ML-DFT-r2SCAN predicts that La3Ga5O12 (Ia-3d) has a static dielectric constant κ of 13.7.